Machine-learning estimates, not calculations

At the estimated r2SCAN+rVV10 level, the Cd(0001)/C-terminated WC(0001) interface (remark: this method has passed no lab check, and failed one on pairs that react) shows a work of separation of 2 J/m2. At the estimated r2SCAN+rVV10 level, hexagonal Nb₃S₄(101̄0)/L12 Ni₃Si(110) shows a work of separation of 2.6 J/m2. According to estimated r2SCAN+rVV10, B2 VTc(111)/rhombohedral RbHoSe₂(0001) (remark: this method failed a lab check: work of separation) has a work of separation of 0.4 J/m2. At the estimated r2SCAN+rVV10 level, orthorhombic PtGe₂(010)/L12 NbIr₃(100) shows a work of separation of 3.6 J/m2. According to estimated r2SCAN+rVV10, cubic MgAu(111)/rhombohedral LaCuO₂(112̄0) (remark: this method failed a lab check: work of separation) has a work of separation of 1.1 J/m2. At the estimated r2SCAN+rVV10 level, Pm-3n Nb3Au(110) on I4/mmm TiAl3(112) shows a work of separation of 3.6 J/m2. At the estimated r2SCAN+rVV10 level, tetragonal TiGa₃(112)/chalcopyrite CuBS₂(101) (remark: this method failed a lab check: work of separation) shows a work of separation of 1.6 J/m2. At the estimated r2SCAN+rVV10 level, fcc Cu(100)/orthorhombic RuGa₂(111) (remark: this method failed a lab check: work of separation) shows a work of separation of 2.9 J/m2.